Machine-learning estimates, not calculations

alpha-quartz O2Si, Fe-vacancy pair (Fe_Si–V_Si) / ML-predicted HSE / pairing energy (energy cost of separating the pair) for (Fe_Si–V_Si) (q = -4) formed from Fe_Si (q = -1) + V_Si (q = -3) -0.8 eV
theta-Al2O3, Sr-vacancy pair (Sr_Al–V_O) / surrogate HSE / pairing energy (energy cost of separating the pair) for neutral pair from neutral constituents 3.96 eV
monoclinic HfO2, Si-Be pair (Si_Hf–Be_i) / ML-HSE / pairing energy (energy cost of separating the pair) for (Si_Hf–Be_i) (q = +2) formed from Si_Hf (q = 0) + Be_i (q = +2) 1.22 eV
4H-CSi, La-Co pair (La_C–Co_i) / surrogate HSE / pairing energy (energy cost of separating the pair) for (La_C–Co_i) (q = +4) formed from La_C (q = +2) + Co_i (q = +2) -0.15 eV
m-O2Zr, F-P pair (F_O–P_Zr) / estimated HSE / pairing energy (energy cost of separating the pair) for Fermi level at the conduction band minimum 1.15 eV
wurtzite GaN in P63mc, Sn on Ga's site next to interstitial Li / ML-estimated HSE / pairing energy (energy cost of separating the pair) for (Sn_Ga–Li_i) (q = 0) formed from Sn_Ga (q = +1) + Li_i (q = +1) + 2 e⁻ -0.13 eV
tetragonal O3SrTi in I4/mcm, Cd-N pair (Cd_Sr–N_O) / estimated HSE / pairing energy (energy cost of separating the pair) for (Cd_Sr–N_O) (q = +5) formed from Cd_Sr (q = 0) + N_O (q = +5) 0.71 eV
zinc-blende InP, Al-Ga pair (Al_In–Ga_P) / ML-predicted HSE / pairing energy (energy cost of separating the pair) for (Al_In–Ga_P) (q = -1) formed from Al_In (q = 0) + Ga_P (q = -1) 0.11 eV
HfZrO4 in Pc, I on O's site next to La on Zr's site, an ordered alloy / ML-predicted HSE / pairing energy (energy cost of separating the pair) for (I_O–La_Zr) (q = +2) formed from I_O (q = +3) + La_Zr (q = -1) 0.97 eV
zircon-type HfO4Si, Al-Ga pair (Al_Si–Ga_Si) / ML-predicted HSE / pairing energy (energy cost of separating the pair) for neutral pair from neutral constituents 0.48 eV
alpha-OSn in P4/nmm, vacancy-Li pair (V_Sn–Li_i) / ML-predicted HSE / pairing energy (energy cost of separating the pair) for Fermi level at the conduction band minimum 1.48 eV
bixbyite In2O3 in Ia-3, Fe-K pair (Fe_i–K_i) / ML-predicted HSE / pairing energy (energy cost of separating the pair) for Fermi level at the host's own trapped hole's level -1.27 eV
zinc-blende AsGa in F-43m, N-Zr pair (N_As–Zr_Ga) / surrogate HSE / pairing energy (energy cost of separating the pair) for (N_As–Zr_Ga) (q = +1) formed from N_As (q = 0) + Zr_Ga (q = +1) 0.27 eV
β-Ga2O3 in C2/m, I-vacancy pair (I_O–V_Ga) / estimated HSE / pairing energy (energy cost of separating the pair) for Fermi level at the host's own trapped hole's level 4.34 eV
hexagonal BN, Hf-Sn pair (Hf_B–Sn_B) / estimated HSE / pairing energy (energy cost of separating the pair) for neutral pair from neutral constituents 2.27 eV
rhombohedral AlLaO3, Ga-Ge pair (Ga_La–Ge_La) / ML-predicted HSE / pairing energy (energy cost of separating the pair) for (Ga_La–Ge_La) (q = +2) formed from Ga_La (q = +1) + Ge_La (q = +1) 0.39 eV
argutite (GeO2), Te-vacancy pair (Te_O–V_Ge) / estimated HSE / pairing energy (energy cost of separating the pair) for (Te_O–V_Ge) (q = +3) formed from Te_O (q = +3) + V_Ge (q = 0) 7.46 eV
zinc-blende CdTe in F-43m, Ga-Cu pair (Ga_Cd–Cu_i) / surrogate HSE / pairing energy (energy cost of separating the pair) for (Ga_Cd–Cu_i) (q = +2) formed from Ga_Cd (q = +1) + Cu_i (q = +1) -0.25 eV
zinc-blende SeZn, N-P pair (N_Se–P_Se) / ML-predicted HSE / pairing energy (energy cost of separating the pair) for neutral pair from neutral constituents 1.21 eV
wurtzite AlN, W-Zr pair (W_Al–Zr_Al) / surrogate HSE / pairing energy (energy cost of separating the pair) for Fermi level at the conduction band minimum 1.15 eV
B4 ZnO, B on Zn's site next to N on O's site / ML-HSE / pairing energy (energy cost of separating the pair) for (B_Zn–N_O) (q = +1) formed from B_Zn (q = +1) + N_O (q = 0) 0.38 eV
α-CaF2, Na-Se pair (Na_Ca–Se_F) / surrogate HSE / pairing energy (energy cost of separating the pair) for (Na_Ca–Se_F) (q = +2) formed from Na_Ca (q = -1) + Se_F (q = +3) 2.42 eV
zinc-blende GaP in F-43m, F-S pair (F_P–S_P) / ML-estimated HSE / pairing energy (energy cost of separating the pair) for (F_P–S_P) (q = +1) formed from F_P (q = 0) + S_P (q = +1) 0.57 eV
anatase O2Ti in I41/amd, Lu-H pair (Lu_Ti–H_i) / surrogate HSE / pairing energy (energy cost of separating the pair) for Fermi level at the conduction band minimum 0.05 eV